{"compound": "SrCaAg2Zn2 intermetallic", "space_group": "P-3m1, No. 164", "method": "ML-r2SCAN meta-GGA", "ρλ product along the least favorable axis [×10⁻¹⁶ Ω m²]": 21.8}
{"compound": "La2CuGa3 intermetallic", "space_group": "R-3m, No. 166", "method": "ML-r2SCAN meta-GGA", "mean sound velocity vm [km s⁻¹]": 2.49}
{"compound": "Gd2Mo2O9 (gadolinium molybdenum oxide)", "space_group": "P2_1/c, No. 14", "method": "ML-r2SCAN shifted to the HSE06 gap", "ideal PCE at 0.5 μm absorber thickness (direct transitions only) [%]": 0.0}
{"compound": "CeAuZn4Ge2 (cerium gold zinc germanide)", "space_group": "R-3m, No. 166", "method": "ML-r2SCAN meta-GGA", "magnetisation μ0M [T]": 0.021}